Estimated by a model fitted to DFT

| compound | functional | remark | work of separation [J/m²] |
|---|---|---|---|
| V3B4(001)/MgO(100) interface | ML-estimated r²SCAN+rVV10 | this method failed a lab check: work of separation | 2.98 |
| Cmcm V2B3(010) on Pmn21 Cu2MgSiSe4(110) | ML-estimated r²SCAN+rVV10 | this method failed a lab check: work of separation | 1.9 |
| InTe(100)/WSe2(0001) interface | ML-estimated r²SCAN+rVV10 | this method failed a lab check: work of separation | 0.32 |
| NdAlO3(11-20)/Te(10-10) interface | ML-estimated r²SCAN+rVV10 | - | 0.45 |
| KZnF3(110)/cubic La2O3(110) interface | ML-estimated r²SCAN+rVV10 | - | 0.85 |
| MnGa(001)/MgTi2O5(001) interface | ML-estimated r²SCAN+rVV10 | this method failed a lab check: work of separation | 1.73 |
| P4/nmm BiOCl(001) on P-3m1 Pr2O3(0001) | ML-estimated r²SCAN+rVV10 | - | 0.49 |
| Fm-3m Ni(111) on P63/mmc Li3As(10-11) | ML-estimated r²SCAN+rVV10 | this method failed a lab check: work of separation | 1.71 |